README: all listed values are machine-learned estimates of what the stated method would give and should not be cited as calculations or measurements. Some random noise has been added.

For the minimum segregation energy (interface minus semiconductor interior, at the most favourable site) of H at an interstitial site at the boundary between Si(001) and a film of Sb (remark: an idealized interface), surrogate r2SCAN yields about -0.8 eV.
Property: segregation energy; system: interstitial vanadium at the interface between ZrSi (FeB type) and Si(110) (remark: an idealized interface); surrogate r2SCAN value: -2.1 eV.
If you need the dopant segregation energy (best interface site relative to the semiconductor interior, negative if the interface is preferred) for the H interstitial at the interface of ZrGe on Si(111) (remark: an idealized interface), surrogate r2SCAN gives -1.4 eV.
This section concerns an interface between TaC and Si(110) containing interstitial Li (remark: an idealized interface), whose bulk-to-interface transfer energy (dopant energy at the best interface site minus that in the semiconductor) in surrogate r2SCAN is -0.94 eV.
In this work, the segregation energy per dopant atom for the MoNi4/Si(111) interface with an extra Sc atom between lattice sites (remark: an idealized interface) at the surrogate r2SCAN level is -3.8 eV.
Estimated segregation energy per dopant atom for interstitial Fe at the plane of contact between TaB2 and SiGe(110) (remark: an idealized interface) (surrogate r2SCAN): -2.06 eV.
